Sr4NiGa3 (space group Pmm2) was studied in ML-r2SCAN, where its formation energy equals -0.3 eV per atom.

Within ML-r2SCAN, Ni12Er2Se7 (space group P-6) is found to have a plasma frequency of 1.6 eV.

a-C:H (32 at.% H, 1.944 g/cc) was studied in ML-r²SCAN+rVV10 (remark: a learned potential made the glass), where its formation energy equals 0.2 eV/atom.

Within ML-r²SCAN+rVV10 with HSE06 band edges, a vacant Mg site in Mg3Ge6As4Se15S6 (space group P3121) (at the chemical potential limit most favorable to the defect) (remark: further charges may be stable) is found to have a formation energy with Fermi level in mid gap of 0.9 eV.

Within ML-r²SCAN+rVV10, the (001) surface of SrAgScS3 (space group P21/m) is found to have an ionization potential of 5.3 eV.

Cd3TeI4 (space group Pc) was studied in ML-r²SCAN+U+rVV10, where its estimated band gap equals 2.2 eV.

Within ML-r2SCAN, CeNbFeH6 (space group Immm) is found to have a shear modulus of 65 GPa.

Within ML-HSE06, Li2SrP2Se6·8H2O (space group C2/c) is found to have an estimated band gap of 3.4 eV.

ScAlN2 (100) (Pmc21) [wurtzite (11-20)]/calcium carbonate (10-11) (R-3c) was studied in ML-r²SCAN+rVV10 (remark: this method failed a lab check), where its work of separation equals 1.3 J/m².

Within ML-r²SCAN+rVV10, the B-terminated aluminium diboride-type zirconium diboride (0001)–lead (111) interface (remark: this method failed a lab check) is found to have a work of separation of 2.2 J/m².

Within ML-r2SCAN, a neutral vacant Hf site in CrHfP (space group Pnma) (Hf-rich conditions) is found to have a formation energy of 3.1 eV.

Within ML-r2SCAN, (Dy,B)Ox-inserted amorphous SiO2/HfO2 (inserted cations: 75% Dy, 25% B) (remark: a learned potential made the glass; this method failed a lab check; the HfO2 is largely crystalline) is found to have a threshold shift of -0.31 V.